Estimated by a model fitted to DFT

Task: estimate the ML-predicted r2SCAN+rVV10 result for Bi(01-12)/Au(111).
Answer: interface separation energy 1.4 J m-2

Q: What does ML-predicted r2SCAN+rVV10 give for Nb(110)/β-Co(100)?
A: The interface separation energy is 4.8 J m-2.

Task: estimate the ML-predicted r2SCAN+rVV10 result for Cr(100)/VB2(10-12).
Answer: interface separation energy 4.8 J m-2

Task: estimate the ML-predicted r2SCAN+rVV10 result for P-3m1 Ta2C(0001) on Pnma CsPbBr3(010) (remark: this method failed a lab check: work of separation).
Answer: interface separation energy 1.6 J m-2

Q: What does ML-predicted r2SCAN+rVV10 give for P21212 Pd7Se4(110) on P63/mmc Hf(0001)?
A: The interface separation energy is 4.2 J m-2.

Q: What does ML-predicted r2SCAN+rVV10 give for P63/m Nb3Te4(10-10) on C2/c BiVO4(010) (remark: this method failed a lab check: work of separation)?
A: The interface separation energy is 1.3 J m-2.

Task: estimate the ML-predicted r2SCAN+rVV10 result for P-3m1 Sb2Te(0001) on R-3m Sr2NBr(10-11) (remark: this method failed a lab check: work of separation).
Answer: interface separation energy 0.4 J m-2

Q: What does ML-predicted r2SCAN+rVV10 give for Nb3Au(110)/HoMg(100)?
A: The interface separation energy is 3.3 J m-2.

Task: estimate the ML-predicted r2SCAN+rVV10 result for P-6m2 ZrTe(10-11) on Fd-3m Ca2Nb2O7(110) (remark: this method failed a lab check: work of separation).
Answer: interface separation energy 1.3 J m-2

Task: estimate the ML-predicted r2SCAN+rVV10 result for SrPd2(110)/BaMoO4(001) (remark: this method failed a lab check: work of separation).
Answer: interface separation energy 0.9 J m-2

Q: What does ML-predicted r2SCAN+rVV10 give for P-3m1 BaMg2Sb2(0001) on C2/m As2Te3(001)?
A: The interface separation energy is 0.5 J m-2.

Q: What does ML-predicted r2SCAN+rVV10 give for Nb(110) on Si-ended RuSi(111) (caesium chloride structure) (remark: this method has passed no lab check, and failed one on pairs that react)?
A: The work of interfacial separation per unit area is 4.1 J m-2.

Q: What does ML-predicted r2SCAN+rVV10 give for Im-3m Na(110) on Pm-3m PaIr3(100)?
A: The interface separation energy is 1.9 J m-2.

Task: estimate the ML-predicted r2SCAN+rVV10 result for Be(0001) on N-ended TaN(11−21) (ε-TaN structure) (remark: this method has passed no lab check, and failed one on pairs that react).
Answer: work of interfacial separation per unit area 2.7 J m-2

Task: estimate the ML-predicted r2SCAN+rVV10 result for PdGa(110)/PbF2(110) (remark: this method failed a lab check: work of separation).
Answer: interface separation energy 0.5 J m-2

Q: What does ML-predicted r2SCAN+rVV10 give for I-4 Ti3Ge(101) on P21 HfZrO4(10-2) [ferroelectric hafnia (210)] (remark: this method failed a lab check: work of separation)?
A: The interface separation energy is 2.5 J m-2.

Q: What does ML-predicted r2SCAN+rVV10 give for Cmcm HfGe2(001) on R-3m Bi2Te3(0001) (remark: this method failed a lab check: work of separation)?
A: The interface separation energy is 0.6 J m-2.

Q: What does ML-predicted r2SCAN+rVV10 give for CoGe(110)/Lu2Si2O7(010) (remark: this method failed a lab check: work of separation)?
A: The interface separation energy is 1.1 J m-2.

Task: estimate the ML-predicted r2SCAN+rVV10 result for Ti4O5(101)/AlP(111)A (remark: this method failed a lab check: work of separation).
Answer: interface separation energy 2.4 J m-2

Q: What does ML-predicted r2SCAN+rVV10 give for ZnCl2(100)/CaCrO4(100)?
A: The interface separation energy is 0.8 J m-2.

Q: What does ML-predicted r2SCAN+rVV10 give for cubic TaN(100)/Nb4AlC3(0001)?
A: The interface separation energy is 3.6 J m-2.

Q: What does ML-predicted r2SCAN+rVV10 give for Pt2Si(100)/V3B4(001)?
A: The interface separation energy is 4 J m-2.

Q: What does ML-predicted r2SCAN+rVV10 give for Pd7Se2(10-1)/SmSF(001) (remark: this method failed a lab check: work of separation)?
A: The interface separation energy is 1.2 J m-2.

Q: What does ML-predicted r2SCAN+rVV10 give for RuS2(100)/MgIn2S4(100)?
A: The interface separation energy is 0.6 J m-2.